Surrogate-model predictions

Within ML-predicted r2SCAN+rVV10, Fm-3m Ar(111) on P-3m1 BaMg2P2(0001) is found to have a work of separation of 0.1 J/m². Within ML-predicted r2SCAN+rVV10, orthorhombic NiGe(011)/D0a Cu3Al(001) is found to have a work of separation of 2.4 J/m². Within ML-predicted r2SCAN+rVV10, Pm-3m HoTl(100) on Pm-3n Nb3Pt(111) is found to have a work of separation of 3.6 J/m². B2 NdHg(111)/rhombohedral CaCN2(01-12) was studied in ML-predicted r2SCAN+rVV10 (remark: this method failed a lab check: work of separation), where its work of separation equals 0.7 J/m². α-Ti3AlC2(0001)/cubic TiIr3(100) was studied in ML-predicted r2SCAN+rVV10, where its work of separation equals 6.4 J/m². C11b TaNi2(112)/D8m W5Si3(100) was studied in ML-predicted r2SCAN+rVV10, where its work of separation equals 4.4 J/m². P4/mmm TiAlN2(110) [rock salt (100)] on Pm-3m LiTl(110) was studied in ML-predicted r2SCAN+rVV10, where its work of separation equals 0.9 J/m². hexagonal Zr5Si3(0001)/orthorhombic NiGe(101) was studied in ML-predicted r2SCAN+rVV10, where its work of separation equals 3.9 J/m².